Estimated by a model fitted to DFT

Substitutional Sn on the W site with N occupying one Se site as its nearest neighbour in bulk 2H-WSe2 was studied in surrogate HSE06 (remark: shallow levels aren't counted), where its -2/-3 thermodynamic level (from VBM) equals 1.22 eV.
Within estimated HSE06, a nearest-neighbor pair of an extra, interstitial C atom and Ni replacing a Si atom in silicon is found to have a binding energy of the pair in charge state -1 of 1.69 eV.
Mo on Cu's site next to interstitial Fe in Cu2O (Pn-3m) was studied in ML-estimated HSE06, where its neutral complex dissociation energy equals 0.37 eV.
O at a site normally held by P adjacent to the Ga_In substitutional defect in zinc-blende InP was studied in surrogate HSE06, where its binding energy associated with Ga_In(0) + O_P(+1) → Ga_In–O_P(+1) equals 0.2 eV.
The nearest-neighbour pair of the Li-on-Zr substitution and Hf substituting for Zr in monoclinic ZrO2 was studied in surrogate HSE06 (remark: shallow levels aren't counted), where its ε(+1/0) referenced to the valence band edge equals 0.72 eV.
Ba replacing a Hf atom paired with a Hf atom at an interstitial site in monoclinic HfO2 was studied in ML-HSE06, where its E_B (neutral) equals 7.76 eV.
Within ML-HSE06, a Na interstitial beside a Na_Y substitution in bixbyite Y2O3 (remark: shallow levels aren't counted) is found to have a position of the +1/0 level above the VBM of 0.72 eV.
Within ML-predicted HSE06, a Fe atom occupying a Ti site paired with Sn on the Sr site in tetragonal SrTiO3 (remark: shallow levels aren't counted) is found to have a position of the +1/-1 level above the VBM of 2.65 eV.
Within ML-predicted HSE06, oxygen at a germanium site beside an Au_Ge substitution in diamond-cubic Ge (Fd-3m) is found to have a charge-neutral pair binding energy of 1.89 eV.
Within ML-HSE06, the As_N-V_N pair [-1] in Si3N4 (β-phase) is found to have a migration enthalpy of 4.91 eV.
Substitutional Ga on the Si sublattice paired with substitutional Sb on the C sublattice in 4H-SiC (P63mc) was studied in surrogate HSE06, where its binding energy (positive if they attract) (Ga_Si(-1) + Sb_C(+1) → Ga_Si–Sb_C(0)) equals 0.56 eV.
An extra Ga atom between lattice sites in the first coordination shell of the Na_i defect in wurtzite GaN was studied in ML-HSE06, where its binding energy (positive if they attract) (Ga_i(+1) + Na_i(+1) + 2 e⁻ → Ga_i–Na_i(0)) equals 0.32 eV.
Within ML-HSE06, a nearest-neighbor pair of W replacing a Zr atom and Fe at a Zr site in HfZrO4 (Pc) (an ordered alloy) (remark: shallow levels aren't counted) is found to have a location of ε(+1/0) above the valence band edge of 2.94 eV.
Br on O's site next to a vacancy of Hf in HfSiO4 (I41/amd) was studied in ML-predicted HSE06, where its energy lowering upon pairing, Br_O(-1) + v_Hf(-4) → Br_O–v_Hf(-5) equals 0.57 eV.
The As_Ga-N_O pair in beta-Ga2O3 (C2/m) was studied in surrogate HSE06, where its energy lowering upon pairing, As_Ga(0) + N_O(-1) → As_Ga–N_O(-1) equals 0.3 eV.
A single O vacancy and the Nb-on-La substitution side by side in hexagonal La2O3 was studied in ML-predicted HSE06 (remark: shallow levels aren't counted), where its ε(-3/-4) referenced to the valence band edge equals 5.18 eV.
Within ML-HSE06, B at a C site paired with an extra, interstitial Cl atom in C (Fd-3m) is found to have a binding energy (attraction positive) for B_C(-1) + Cl_i(0) → B_C–Cl_i(-1) of 0.6 eV.
Within ML-estimated HSE06, a Ba atom occupying an Al site paired with substitutional C on the Al sublattice in sapphire (Al2O3) (remark: shallow levels aren't counted) is found to have an energy of the -2/-3 transition above the valence band top of 6.32 eV.
Within estimated HSE06, the La-on-B substitution directly beside Ti at a site normally held by B in zinc-blende BAs is found to have a binding energy of the complex formed via La_B(0) + Ti_B(0) → La_B–Ti_B(0) of 0.21 eV.
Ca at a B site next to an O_i interstitial in c-BN was studied in ML-predicted HSE06, where its binding energy (positive if they attract) (Ca_B(-1) + O_i(-2) → Ca_B–O_i(-3)) equals 0.09 eV.
Mg at a site normally held by Zn paired with Fe on the Zn sublattice at nearest-neighbour distance in zinc-blende ZnS was studied in surrogate HSE06, where its binding energy (positive if they attract) (between neutral defects) equals 0.1 eV.
The As_F-Zn_Ca complex in α-CaF2 was studied in ML-predicted HSE06 (remark: shallow levels aren't counted), where its transition level above valence band (-1/-2) equals 5.85 eV.
Within estimated HSE06, an interstitial Ni atom and one La atom in place of a host Mg atom side by side in MgO (Fm-3m) (remark: shallow levels aren't counted) is found to have a (0/-1) level measured from the valence band maximum of 6.46 eV.
Ca on La's site next to Mn on La's site in rhombohedral LaAlO3 was studied in estimated HSE06, where its defect-pair binding energy for Ca_La(-1) + Mn_La(0) → Ca_La–Mn_La(-1) equals 0.14 eV.